Crystal & Symmetry & Case & Theory & Remark & Result \\
\hline
K₃Cu₃As₂ & R3̄m & - & ML-r2SCAN+rVV10 & - & predicted band gap 1.40 eV \\
Pt(111) on MgB2(10−11) (aluminium diboride structure) & - & - & ML-r2SCAN+rVV10 & this method failed a lab check & work of separation 4.10 J/m² \\
GaAs₀.₁₈₇₅Sb₀.₈₁₂₅/In₀.₃₇₅Al₀.₆₂₅As₀.₃₁₂₅Sb₀.₆₈₇₅ heterojunction on a (001) InAs substrate & - & - & ML-HSE06+SOC & this method failed a lab check & electron barrier from the first layer into the second 0.45 eV \\
NbCrGe & P-62m & (11-20) surface & ML-r²SCAN & - & work function 4.18 eV \\